Estimated by a model fitted to DFT

Formula & Method & Remark & Interface separation energy [J/m^2] \\
\hline
cubic RuAl(111)/MAX-phase V$_2$GaC(0001) & ML-r2SCAN+rVV10 & - & 5.29 \\
cubic NbO(100)/cubic Co$_2$MnGa(110) & ML-r2SCAN+rVV10 & - & 4.07 \\
rhombohedral TlErS$_2$(0001)/rhombohedral RbHoS$_2$(0001) & ML-r2SCAN+rVV10 & - & 0.73 \\
hexagonal LaZn$_5$(11$\bar{2}$1)/bcc W(100) & ML-r2SCAN+rVV10 & - & 3.69 \\
trigonal Co$_2$AlSi$_2$(0001)/scheelite CaWO$_4$(112) & ML-r2SCAN+rVV10 & this method failed a lab check: work of separation & 1.02 \\
cubic MgAl$_2$O$_4$(111)/orthorhombic InVO$_4$(010) & ML-r2SCAN+rVV10 & - & 1.36 \\
orthorhombic FeAl$_3$Si$_2$(100)/half-Heusler YNiSb(110) & ML-r2SCAN+rVV10 & this method failed a lab check: work of separation & 2.2 \\
orthorhombic PbBr$_2$(101)/cubic InSb(110) & ML-r2SCAN+rVV10 & - & 0.46 \\
zircon-type CaCrO$_4$(100)/cubic ZrO$_2$(111) & ML-r2SCAN+rVV10 & - & 0.93 \\
tetragonal Pd$_4$Se(100)/tetragonal MgSiAs$_2$(100) & ML-r2SCAN+rVV10 & this method failed a lab check: work of separation & 2.87 \\
Pm-3n Mo3Ga(110) on P-6m2 TaN(11-20) & ML-r2SCAN+rVV10 & - & 4.67 \\
loellingite FeAs$_2$(010)/chalcopyrite CuInTe$_2$(110) & ML-r2SCAN+rVV10 & - & 0.61 \\
hexagonal Tm(0001)/monoclinic HfS$_3$(001) & ML-r2SCAN+rVV10 & this method failed a lab check: work of separation & 2.84 \\
tetragonal HfSiS(001)/cubic NiMnSb(111) & ML-r2SCAN+rVV10 & - & 1.34 \\
orthorhombic AlO$_2$H(100)/cubic PbS(100) & ML-r2SCAN+rVV10 & - & 0.43 \\
bcc Li(110)/orthorhombic IrGe(011) & ML-r2SCAN+rVV10 & - & 2.58 \\